Crystal, Space group, Method, Result
Na2Li2MoO4, P-1, ML-hybrid DFT (HSE06), electronic contribution to the dielectric constant 3.66
Al3VO6, C2, ML-hybrid DFT (HSE06), electronic contribution to the dielectric constant 3.57
GeO3, P-1, ML-hybrid DFT (HSE06), electronic contribution to the dielectric constant 3.00
CaBeGeO6, C2, ML-hybrid DFT (HSE06), electronic contribution to the dielectric constant 3.00
SnV4O8, C2, ML-hybrid DFT (HSE06), electronic contribution to the dielectric constant 5.50
AgInP2Se6, P-31c, ML-DFT (r2SCAN), optical dielectric constant calculated with r2SCAN 7.81
Ba2InO3I, P1, ML-hybrid DFT (HSE06), electronic contribution to the dielectric constant 3.96
CaZnPtO4, Imma, ML-DFT (r2SCAN), electronic contribution to the dielectric constant 5.03
In2SnAs2C2O12, P6_3, ML-DFT (r2SCAN), electronic contribution to the dielectric constant 3.21
C14H38N8NiO12, P-1, ML-hybrid DFT (HSE06), electronic contribution to the dielectric constant 2.51
Ta2Zn4P4Se4O27, C2/c, ML-DFT (r2SCAN), optical dielectric constant calculated with r2SCAN 3.39
CaRuO2, C2/m, "ML-HSE06, on the structure from r²SCAN", ion-clamped dielectric constant from the HSE06 hybrid functional 5.95
BaAl2O4, P1, ML-DFT (r2SCAN), optical dielectric constant calculated with r2SCAN 2.85
GaGe8As, Imm2, ML-HSEsol, electronic contribution to the dielectric constant 14.3
CuSeO4, I4_1md, ML-DFT (r2SCAN), electronic contribution to the dielectric constant 5.86
NiPu2O8, C2/m, ML-DFT (r2SCAN), optical dielectric constant calculated with r2SCAN 6.74
Ca2Si3O8, P4_332, ML-r²SCAN0, electronic contribution to the dielectric constant 2.74
CaTe, F-43m, ML-r²SCAN+rVV10 and PBEsol+U, electronic contribution to the dielectric constant 4.16
Cs2SrCd2Ge2S6, I2_12_12_1, ML-DFT (r2SCAN), electronic contribution to the dielectric constant 4.76
Pr2Er2Si2Te3O7, R3m, ML-r²SCANh, electronic contribution to the dielectric constant 5.52
Ca3Nb4Sb2O18, I4/m, ML-hybrid DFT (HSE06), electronic contribution to the dielectric constant 4.03
Zn2SnGeN4, Pmn2_1, ML-DFT (r2SCAN), electronic contribution to the dielectric constant 6.37
Mg2NbMoO6, Pm, ML-r²SCAN+U and HSE06, electronic contribution to the dielectric constant 4.81
CoRh2S3O, P-1, ML-r²SCAN and HSE06, electronic contribution to the dielectric constant 12.2